Estimates only: a machine-learned model predicted what each named method would give, and no value below is a calculation or measurement. Some random noise has been added.

We consider the Ru(0001)/B-ended ZrB<sub>2</sub>(0001) (aluminium diboride structure) interface with 1.2e15 Mn atoms per square centimetre (remark: this method has passed no lab check, and failed one on pairs that react), for which the ML-estimated r2SCAN+rVV10 work of separation (relaxed separated slabs minus the joined interface, per unit area, with the impurity on its preferred side) is 5.31 J m⁻².
According to ML-estimated DFT-HSE06, the incremental binding energy (separate cluster and interstitial minus the combined complex, all neutral) for a vacancy whose nearest neighbours include four Si in diamond-cubic Ge (Fd-3m) after capturing interstitial vanadium equals 3.54 eV.
For the interfacial work of separation of Ti-ended Ti<sub>5</sub>Si<sub>3</sub>(0001) (Mn5Si3 structure) coated with TiAl(101), with H at an areal density of 6.3 nm^-2 at the boundary (remark: this method has passed no lab check, and failed one on pairs that react), ML-estimated r2SCAN+rVV10 yields 2.41 J m⁻².
This section concerns an overlayer of Mo(110) on LaAlO<sub>3</sub>(10-10) (rhombohedral perovskite structure) with an amount of B equivalent to 1/4 ML at the buried interface (remark: this method failed a lab check: a work of adhesion's change between two substrates), whose relaxed separation work (lower of the values for leaving the impurity on the film or on the substrate) in ML-estimated r2SCAN+rVV10 is 1.8 J m⁻².
Evaluating the binding energy (positive = bound) for neutral defects for the Mg_Ti–V_O pair in rutile titanium(IV) oxide (P42/mnm) with ML-estimated DFT-HSE06 gives 3.7 eV.
Next is Na in an interstitial position adjacent to O-site Br in θ-Al2O3, where ML-estimated DFT-HSE06 puts the pair binding energy for neutral pair from neutral constituents (energy cost of separating the pair) at -0.6 eV.
Evaluating the binding energy E$_b$ (neutral defects, > 0 is attractive) for O substituting for N neighboring Sb substituting for Si in β-Si$_3$N$_4$ (P6$_3$/m) with ML-estimated DFT-HSE06 gives 1.22 eV.
Q: What is the ML-estimated DFT-HSE06 pair binding energy (> 0 is attractive) for neutral defects for the complex formed by a Sc substitutional and a Ti substitutional in Si? A: 2.3 eV.
The ML-estimated DFT-r2SCAN prediction for the segregation energy (minimum dopant energy over interface sites minus its energy within the semiconductor) of N on the Si sublattice at the interface of HfSiO<sub>4</sub> on Si(001) (remark: an idealized interface; a learned potential made the glass) is -1.8 eV.
What does ML-estimated DFT-HSE06 give for the binding energy of the complex (energy cost of separating the pair) for neutral defects of the Ta–Cr complex ($\mathrm{Ta_{Ga}}$–$\mathrm{Cr_{Zn}}$) in IGZO (P2/m, no. 10, an ordered alloy)? about -0.5 eV.
For a vacancy of Mg next to interstitial Ni in MgO (Fm-3m), the ML-estimated DFT-HSE06 E$_{b}$ (positive means attraction) for neutral defects is 7.6 eV.
Within ML-estimated r2SCAN+rVV10, the separation energy per unit area (after relaxation, impurity kept on the side that minimizes the energy) for a film of Pd(001) on InTaO<sub>4</sub>(-111) (wolframite structure) with H at 8.4 atoms per nm² at the interface (remark: this method failed a lab check: a work of adhesion's change between two substrates) comes to 1.0 J m⁻².
ML-estimated DFT-HSE06 predicts the E_b (energy cost of separating the pair) for neutral defects for a Ca dopant on a Ge site adjacent to a Si dopant on an O site in α-quartz germanium oxide to be 7.45 eV.
Note that the ML-estimated DFT-r2SCAN segregation energy (negative when the best interface site is more stable than a site inside the semiconductor) for an interstitial Na atom at the junction of Sc<sub>0.9</sub>Hf<sub>0.1</sub>O<sub>1.55</sub> and Si(001) (remark: an idealized interface; a learned potential made the glass) is -2.86 eV.
The energy of segregation (dopant at the optimal interface site minus dopant in the semiconductor) obtained with ML-estimated DFT-r2SCAN for an extra Ru atom between lattice sites at the buried interface of WNi<sub>4</sub> (relaxed from COD 1523560)-covered Si(111) (remark: an idealized interface) is -1.92 eV.
Entry for the Pd(111)/SnO<sub>2</sub>(110) (rutile structure) interface with Cl at an areal density of 7.8 nm^-2 (remark: this method failed a lab check: a work of adhesion's change between two substrates): ML-estimated r2SCAN+rVV10 impurity-modified work of separation = 0.4 J m⁻².
Our ML-estimated DFT-r2SCAN estimate of the segregation energy (energy change on moving the dopant from inside the semiconductor to its most stable interface site) for the Sb_Si substitutional defect at the boundary between SiGe(110) and a film of Y<sub>3</sub>Si<sub>5</sub> (AlB2 type with ordered vacancies) (remark: an idealized interface) is -1.4 eV.
Going by ML-estimated DFT-HSE06, the E$_{bind}$ for neutral pair from neutral constituents (positive means attraction) for a complex of an interstitial Na atom and an interstitial Li atom in zincblende aluminium arsenide should be 0.49 eV.
